Machine-learning estimates, not calculations

At the ML-predicted HSE06 level, C on La's site next to Zn on La's site in hexagonal La2O3 (P-3m1) shows a binding energy (positive if they attract) (C_La(+4) + Zn_La(+1) → C_La–Zn_La(+5)) of 0.52 eV.
At the ML-estimated HSE06 level, a pair made of a hydrogen interstitial defect and yttrium at the aluminum position in sapphire (Al2O3) shows a binding energy (positive if they attract) (Fermi level at the valence band's top) of -0.09 eV.
At the ML-HSE06 level, Ge on Zn's site next to P on Zn's site in zinc-blende ZnS (F-43m) shows a binding energy (positive if they attract) (Fermi level at the conduction band's bottom) of 0.48 eV.
At the estimated HSE06 level, a pair made of tin at the gallium position and nitrogen at the oxygen position in beta-Ga2O3 (C2/m) shows a binding energy (positive if they attract) (N_O(+4) + Sn_Ga(+1) → N_O–Sn_Ga(+5)) of -2.04 eV.
At the surrogate HSE06 level, a pair made of a copper interstitial defect and germanium at the magnesium position in MgO shows a binding energy (positive if they attract) (Ge_Mg(0) + Cu_i(+1) → Ge_Mg–Cu_i(+1)) of 0.69 eV.
According to ML-predicted HSE06, B on Si's site next to interstitial F in 4H-SiC (P63mc) has a binding energy (positive if they attract) (Fermi level at the conduction band's bottom) of -0.52 eV.
According to estimated HSE06, interstitial K next to interstitial Si in α-quartz SiO2 (P3221) has a binding energy (positive if they attract) (Fermi level at mid-gap) of -0.36 eV.
According to estimated HSE06, Mo on B's site next to Nb on B's site in h-BN (P63/mmc) has a binding energy (positive if they attract) (Mo_B(-1) + Nb_B(0) → Mo_B–Nb_B(-1)) of 1.72 eV.
According to surrogate HSE06, a pair made of yttrium at the zirconium position and magnesium at the zirconium position in monoclinic ZrO2 (P21/c) has a binding energy (positive if they attract) (Mg_Zr(+1) + Y_Zr(-1) → Mg_Zr–Y_Zr(0)) of 0.76 eV.
According to ML-estimated HSE06, a pair made of a hafnium monovacancy and strontium at the hafnium position in ordered Hf0.5Zr0.5O2 (Pc) (ordered arrangement of the alloy atoms) has a binding energy (positive if they attract) (Sr_Hf(-2) + v_Hf(-4) → Sr_Hf–v_Hf(-6)) of -0.71 eV.
At the estimated HSE06 level, a pair made of an indium monovacancy and phosphorus at the indium position in bixbyite In2O3 (Ia-3) shows a binding energy (positive if they attract) (P_In(+2) + v_In(-3) → P_In–v_In(-1)) of 2.83 eV.
At the ML-estimated HSE06 level, a pair made of phosphorus at the selenium position and aluminum at the tungsten position in 2H-WSe2 shows a binding energy (positive if they attract) (Al_W(0) + P_Se(0) → Al_W–P_Se(0)) of 0.52 eV.